Values estimated by a neural network for known or invented materials

Br8Gd4H3Rb (Pm, no. 6) | ML-r2SCAN meta-GGA | formation energy -1.68 eV per atom
K4NiSb2 (R-3m, no. 166) | ML-r2SCAN+rVV10 | formation energy -0.38 eV per atom
LiH4F5 (I4/m) | ML-r2SCAN+rVV10 | formation energy -1.96 eV per atom
AgCd4CuPt6Sc2 (R3m, no. 160) | ML-r2SCAN meta-GGA | formation energy -0.62 eV per atom